{"formula": "monoclinic FrF₄", "sg": "P2₁/m, #11", "xc": "ML-DFT-r2SCAN", "pressure derivative of the band gap [meV/GPa]": -30}
{"formula": "orthorhombic LiNdSiO₄", "sg": "Pbcn, #60", "xc": "ML-DFT-r2SCAN", "remark": "4f levels left out", "pressure derivative of the band gap [meV/GPa]": 22}
{"formula": "monoclinic LiCrO₂(PO₄)", "sg": "P2₁/c, #14", "xc": "ML-DFT-r2SCAN", "pressure derivative of the band gap [meV/GPa]": 11}
{"formula": "triclinic Si₆O₁₁", "sg": "P1̄, #2", "xc": "ML-r2SCAN+U", "pressure derivative of the band gap [meV/GPa]": 0}
{"formula": "SrCo2O4", "sg": "Pnma", "xc": "ML-r2SCAN+U", "pressure derivative of the band gap [meV/GPa]": 8}
{"formula": "Tb3NSe3", "sg": "P21/c", "xc": "ML-r2SCAN+rVV10", "remark": "4f levels left out", "pressure derivative of the band gap [meV/GPa]": -53}
{"formula": "trigonal La₃Al₆GaCoS₁₆", "sg": "P312, #149", "xc": "ML-DFT-r2SCAN", "pressure derivative of the band gap [meV/GPa]": -21}
{"formula": "trigonal zirconium tungstate (ZrW₂O₈)", "sg": "P3̄1c, #163", "xc": "ML-r2SCAN+rVV10", "pressure derivative of the band gap [meV/GPa]": -1}
{"formula": "orthorhombic potassium metastannate (K₂SnO₃)", "sg": "Pnma, #62", "xc": "ML-DFT-r2SCAN", "pressure derivative of the band gap [meV/GPa]": 59}
{"formula": "monoclinic BaPdO(AsO₄)", "sg": "C2/c, #15", "xc": "ML-DFT-r2SCAN", "pressure derivative of the band gap [meV/GPa]": -7}
{"formula": "triclinic C₆H₁₂N₂O₈S₂", "sg": "P1̄, #2", "xc": "ML-r2SCAN+rVV10", "pressure derivative of the band gap [meV/GPa]": -29}
{"formula": "monoclinic Sr₂PtRhO₆", "sg": "C2/m, #12", "xc": "ML-DFT-r2SCAN", "pressure derivative of the band gap [meV/GPa]": -1}
{"formula": "monoclinic Ba₂PbWO₆", "sg": "P2, #3", "xc": "ML-DFT-r2SCAN", "pressure derivative of the band gap [meV/GPa]": -72}
{"formula": "monoclinic NaZnInSe₃", "sg": "Cm, #8", "xc": "ML-r2SCAN+rVV10", "pressure derivative of the band gap [meV/GPa]": 58}
{"formula": "hexagonal SrFeAsO", "sg": "P6₃mc, #186", "xc": "ML-DFT-r2SCAN", "pressure derivative of the band gap [meV/GPa]": -11}
{"formula": "monoclinic InNTe", "sg": "P2₁/c, #14", "xc": "ML-r2SCAN+rVV10", "pressure derivative of the band gap [meV/GPa]": -51}
{"formula": "tetragonal Ba₂NiF₆", "sg": "I4/mmm, #139", "xc": "ML-r2SCAN+U", "pressure derivative of the band gap [meV/GPa]": -1}
{"formula": "monoclinic Y₄Co₂Ge₃Te₆Se₅", "sg": "C2/m, #12", "xc": "ML-r2SCAN+rVV10", "pressure derivative of the band gap [meV/GPa]": -48}
{"formula": "tetragonal CuCd₂GaS₄", "sg": "I4̄2m, #121", "xc": "ML-r2SCAN+rVV10", "pressure derivative of the band gap [meV/GPa]": 53}
{"formula": "CsNdTa2O7", "sg": "P4/mmm", "xc": "ML-DFT-r2SCAN", "remark": "4f levels left out", "pressure derivative of the band gap [meV/GPa]": 8}
{"formula": "V2Zn3Ni6P4O24", "sg": "P2", "xc": "ML-r2SCAN+U", "pressure derivative of the band gap [meV/GPa]": -11}
{"formula": "monoclinic NaSr₂CrF₈", "sg": "P2₁/c, #14", "xc": "ML-r2SCAN+U", "pressure derivative of the band gap [meV/GPa]": 17}
{"formula": "AcInO3", "sg": "R3c", "xc": "ML-r2SCAN+U", "pressure derivative of the band gap [meV/GPa]": 41}
{"formula": "monoclinic RbNaSe", "sg": "P2₁/m, #11", "xc": "ML-r2SCAN+rVV10", "pressure derivative of the band gap [meV/GPa]": 147}
{"formula": "orthorhombic CaSr₃O₄", "sg": "Cmmm, #65", "xc": "ML-DFT-r2SCAN", "pressure derivative of the band gap [meV/GPa]": -11}
{"formula": "triclinic MgFeV(AsO₄)₂F₂", "sg": "P1̄, #2", "xc": "ML-r2SCAN+U", "pressure derivative of the band gap [meV/GPa]": -11}
{"formula": "AgTi2(P2O7)2", "sg": "P-1", "xc": "ML-r2SCAN+U", "pressure derivative of the band gap [meV/GPa]": 1}
{"formula": "orthorhombic Ba₁₀Sr₅Si₆P₁₈", "sg": "Pbam, #55", "xc": "ML-r2SCAN+rVV10", "pressure derivative of the band gap [meV/GPa]": -17}
{"formula": "orthorhombic Na₁₀Si₂Ag₁₀Ge₃S₂₀", "sg": "Fddd, #70", "xc": "ML-DFT-r2SCAN", "pressure derivative of the band gap [meV/GPa]": 13}
{"formula": "monoclinic Li₁₀Y₃Sc₂SbO₁₅", "sg": "P2₁, #4", "xc": "ML-DFT-r2SCAN", "pressure derivative of the band gap [meV/GPa]": 31}
{"formula": "monoclinic LiCo₂RhF₈", "sg": "C2/m, #12", "xc": "ML-r2SCAN+U", "pressure derivative of the band gap [meV/GPa]": 4}
{"formula": "monoclinic Si₂SO₆", "sg": "C2/c, #15", "xc": "ML-r2SCAN+U", "pressure derivative of the band gap [meV/GPa]": 22}